At the ML-r²SCAN level, Fe2Ge in No. 139 (remark: without LO-TO splitting) shows a highest phonon wavenumber at q = 0 (without LO–TO splitting) of 282 cm^-1.

At the ML-r²SCANh level, CuCdNa6O5 in No. 31 (remark: without LO-TO splitting) shows a highest phonon wavenumber at q = 0 (without LO–TO splitting) of 563 cm^-1.

At the ML-r²SCAN level, OsRh in No. 74 (remark: without LO-TO splitting) shows a highest phonon wavenumber at q = 0 (without LO–TO splitting) of 213 cm^-1.

At the ML-r²SCANh level, Zr3Be3InAs7 in P1 (remark: without LO-TO splitting) shows a highest phonon wavenumber at q = 0 (without LO–TO splitting) of 491 cm^-1.

At the ML-r²SCAN level, Ca2EuSbO6 in R-3 (remark: without LO-TO splitting) shows a highest phonon wavenumber at q = 0 (without LO–TO splitting) of 698 cm^-1.

According to ML-r²SCAN, TiMn3Se6 in No. 146 (remark: without LO-TO splitting) has a highest phonon wavenumber at q = 0 (without LO–TO splitting) of 245 cm^-1.

At the ML-r²SCAN level, LaGeO3F in No. 190 (remark: without LO-TO splitting) shows a highest phonon wavenumber at q = 0 (without LO–TO splitting) of 826 cm^-1.

At the ML-r²SCAN+rVV10 level, Ta3NbO10 in No. 59 (remark: without LO-TO splitting) shows a highest phonon wavenumber at q = 0 (without LO–TO splitting) of 980 cm^-1.

According to ML-HSEsol, Y8ZnPb3 in No. 148 (remark: without LO-TO splitting) has a highest phonon wavenumber at q = 0 (without LO–TO splitting) of 171 cm^-1.

According to ML-r²SCAN+U, CaCeO3 in No. 62 (remark: without LO-TO splitting) has a highest phonon wavenumber at q = 0 (without LO–TO splitting) of 623 cm^-1.

According to ML-r²SCAN, CoVTi4F16 in No. 166 (remark: without LO-TO splitting) has a highest phonon wavenumber at q = 0 (without LO–TO splitting) of 619 cm^-1.

According to ML-r²SCAN+rVV10, BAsC8Se3F14 in No. 2 (remark: without LO-TO splitting) has a highest phonon wavenumber at q = 0 (without LO–TO splitting) of 1716 cm^-1.